Machine-learning estimates, not calculations

surrogate r2SCAN+rVV10 gives Pnma HfSi(110) on P63/mmc Be(10-11) an interface separation energy of 2.6 J/m2.
surrogate r2SCAN+rVV10 predicts that RuAl(110) on VSi-ended V3Si(001) (A15 structure) (remark: this method has passed no lab check, and failed one on pairs that react) has a work of interfacial separation per unit area of 4.6 J/m2.
surrogate r2SCAN+rVV10 predicts that UO3 (110) with a CoPt (101) overlayer (remark: this method failed a lab check: work of separation) has an interface separation energy of 1.1 J/m2.
surrogate r2SCAN+rVV10 gives Ni (001) deposited on Co-terminated FeSi-structured CoSi (111) (remark: this method has passed no lab check, and failed one on pairs that react) a work of interfacial separation per unit area of 4 J/m2.